| Compound | Space group | System | Theory | Result |
|---|---|---|---|---|
| FrK6NiF9 | No. 2 | - | ML-r2SCAN | highest infrared intensity among the vibrational modes 471 km/mol |
| Ti2Pt9Sn | No. 164 | - | ML-r2SCAN | K/μ 2.7 |
| Ca2Ga3Al | Fmmm | - | ML-r2SCAN | free-carrier plasma energy without interband screening 4.2 eV |
| SnIrAuSe4 | No. 12 | - | ML-r2SCAN+rVV10 | modulus of elasticity 69 GPa |
| C15H13N5O2 | No. 7 | - | ML-r2SCAN | total IR intensity 6453 km/mol |
| C12H14Cl2N2OS | No. 2 | - | ML-r2SCAN+rVV10 shifted to the HSE06 gap | estimated energy difference ΔE (absorption onset minus band gap) 0.06 eV |
| SnGe3S4(0001) surface | No. 146 | from the bulk band edges | ML-r2SCAN | electron affinity χ 3.5 eV |
| TbAl | No. 57 | - | ML-r2SCAN | B 68 GPa |